amorphous Ta66Al30In4 oxide by ML-r2SCAN+rVV10 (remark: a learned potential made the glass) -> mean bond length 1.93 Å
Au8 Co3 Ir2 Rh3 in P4/mnc, tetragonal by ML-r2SCAN -> best-axis ρλ 10 ×10⁻¹⁶ Ω m²
Ag1 La6 Ru2 in C2/m, monoclinic by ML-r2SCAN -> elastic modulus c33 56 GPa
Ag1 Ir2 Ta2 in P4/mbm, tetragonal by ML-r2SCAN -> best-axis ρλ 12 ×10⁻¹⁶ Ω m²